Estimates from a network trained on simulations for known or invented materials (not first-principles results)

Calculations on TaV14W in Cmmm with ML-DFT-r2SCAN yield a plasma frequency ω_p of 5.1 eV. Calculations on Ba2NiSi3 in P-62m, hexagonal with ML-DFT-r2SCAN yield a plasma frequency ω_p of 2.7 eV. With ML-DFT-r2SCAN, we obtain for Ti5VRu6 in Immm, orthorhombic a plasma frequency ω_p of 3.8 eV. Calculations on NaPt3Ni in P6/mmm, hexagonal with ML-DFT-r2SCAN yield a plasma frequency ω_p of 4.9 eV. Calculations on NaPd3Hg5 in Amm2, orthorhombic with ML-DFT-r2SCAN yield a plasma frequency ω_p of 4.6 eV. Calculations on Y4Pt2Zn in R-3m, rhombohedral with ML-DFT-r2SCAN yield a plasma frequency ω_p of 3.4 eV. With ML-DFT-r2SCAN, we obtain for CaMg3Ag6 in Pm-3m, cubic a plasma frequency ω_p of 6.6 eV. With ML-DFT-r2SCAN, we obtain for CoInSnS4 in Imma, orthorhombic a plasma frequency ω_p of 1.5 eV. Calculations on Hf3Ga2Sb in Pbcm with ML-DFT-r2SCAN yield a plasma frequency ω_p of 2.7 eV. Calculations on Sc3Ir2In3 in P-62m, hexagonal with ML-DFT-r2SCAN yield a plasma frequency ω_p of 4.2 eV. With ML-DFT-r2SCAN, we obtain for ScNi6Ir2 in C2/m, monoclinic a plasma frequency ω_p of 3.6 eV. Calculations on NaMnZrS3 in Cmcm, orthorhombic with ML-DFT-r2SCAN yield a plasma frequency ω_p of 2.1 eV. Calculations on Li2HfPt2Au in P4/mmm, tetragonal with ML-DFT-r2SCAN yield a plasma frequency ω_p of 5.7 eV. Calculations on BaPd2Pb2 in C2/m with ML-DFT-r2SCAN yield a plasma frequency ω_p of 3.9 eV. Calculations on Sc2Mg2Pt in I4/mmm, tetragonal with ML-DFT-r2SCAN yield a plasma frequency ω_p of 4.3 eV. With ML-DFT-r2SCAN, we obtain for Ni8AlB2 in C2/m a plasma frequency ω_p of 3.6 eV. Calculations on Ti8MoC6Sb2 in R-3, rhombohedral with ML-DFT-r2SCAN yield a plasma frequency ω_p of 2.8 eV. With ML-DFT-r2SCAN, we obtain for SrLaAuPt in Fm-3m, cubic a plasma frequency ω_p of 5.1 eV. Calculations on W2MoCoB3 in Cmcm, orthorhombic with ML-DFT-r2SCAN yield a plasma frequency ω_p of 3.5 eV. With ML-r²SCAN+rVV10, we obtain for Pd2GeBi3 in Imm2, orthorhombic a plasma frequency ω_p of 4.6 eV. With ML-DFT-r2SCAN, we obtain for Ca2HfZnNi20 in P-1, triclinic a plasma frequency ω_p of 3.1 eV. Calculations on In11S16 in C2/m, monoclinic with ML-DFT-r2SCAN yield a Drude plasma frequency calculated with r2SCAN of 1.4 eV. With ML-DFT-r2SCAN, we obtain for Fe4Ni2Pt in C2/m, monoclinic a plasma frequency ω_p of 5.7 eV. Calculations on Mn2ZnGaCu4 in R-3m, rhombohedral with ML-DFT-r2SCAN yield a plasma frequency ω_p of 6.8 eV. Calculations on Sr9Mg3In4 in P-1, triclinic with ML-DFT-r2SCAN yield a plasma frequency ω_p of 1.6 eV. Calculations on Sc2Pt9Sb in P4/mmm with ML-DFT-r2SCAN yield a plasma frequency ω_p of 2.7 eV. Calculations on LaZr2Si2C in P4/mmm with ML-DFT-r2SCAN yield a Drude plasma frequency calculated with r2SCAN of 3.3 eV. Calculations on HfCo2Cu2IrRh in P4/mmm with ML-DFT-r2SCAN yield a plasma frequency ω_p of 3.8 eV. With ML-DFT-r2SCAN, we obtain for HfTa2N in P4/nmm, tetragonal a plasma frequency ω_p of 4.7 eV. With ML-DFT-r2SCAN, we obtain for Ti2Pd9P in P4/mmm, tetragonal a plasma frequency ω_p of 2.4 eV. With ML-DFT-r2SCAN, we obtain for Zr2NiIr9 in P4/mmm, tetragonal a plasma frequency ω_p of 4.6 eV. Calculations on Y3FeC3 in Cmcm with ML-DFT-r2SCAN yield a plasma frequency ω_p of 1.8 eV.